{"compound": "VLa3B7", "space_group": "Cmcm, orthorhombic", "method": "ML-r2SCAN meta-GGA", "elastic constant (C66) [GPa]": 100}
{"compound": "Al2AuZr", "space_group": "P4/nmm, tetragonal", "method": "ML-r2SCAN meta-GGA", "elastic constant (C66) [GPa]": 79}
{"compound": "Pd7Se2", "space_group": "P21/c", "method": "ML-r2SCAN meta-GGA", "elastic constant (C66) [GPa]": 32}
{"compound": "BiCa2F2", "space_group": "I4/mmm, tetragonal", "method": "ML-r2SCAN meta-GGA", "elastic constant (C66) [GPa]": 31}
{"compound": "C12Rb22SrO14", "space_group": "C2, monoclinic", "method": "ML-r²SCAN+rVV10 and r²SCAN", "elastic constant (C66) [GPa]": 10}
{"compound": "Sc6As3PS2", "space_group": "C2/m, monoclinic", "method": "ML-r2SCAN meta-GGA", "elastic constant (C66) [GPa]": 59}
{"compound": "C5H9Br3O2", "space_group": "P2_1/m, monoclinic", "method": "ML-r2SCAN meta-GGA", "elastic constant (C66) [GPa]": 6}
{"compound": "NaPrP4O12", "space_group": "P21", "method": "ML-r2SCAN meta-GGA", "elastic constant (C66) [GPa]": 38}
{"compound": "C4H10CdN2O10", "space_group": "C2/c", "method": "ML-r²SCAN+rVV10", "elastic constant (C66) [GPa]": 9}
{"compound": "Mg4SnBiPd2", "space_group": "I-42m", "method": "ML-r2SCAN meta-GGA", "elastic constant (C66) [GPa]": 26}
{"compound": "Sc3Ge", "space_group": "I4/mmm, tetragonal", "method": "ML-r2SCAN meta-GGA", "elastic constant (C66) [GPa]": 65}
{"compound": "InZnSr4", "space_group": "P4/mmm, tetragonal", "method": "ML-r2SCAN meta-GGA", "elastic constant (C66) [GPa]": 15}